Estimates for ideal, clean interfaces

| Formula | Functional | Remark | Work of separation W_sep [J m⁻²] |
|---|---|---|---|
| AlF3(01-12) deposited on FeSe2(010) | ML-predicted r²SCAN+rVV10 | - | 0.65 |
| PrCd(110) deposited on PrPt2(110) | ML-predicted r²SCAN+rVV10 | - | 2.84 |
| Ti2O(0001) deposited on Nb3Te(111) | ML-predicted r²SCAN+rVV10 | - | 4.3 |
| interface between Pt(111) and CoSi2(111) (fluorite structure) | ML-predicted r²SCAN+rVV10 | this method has passed no lab check, and failed one on pairs that react | 4.4 |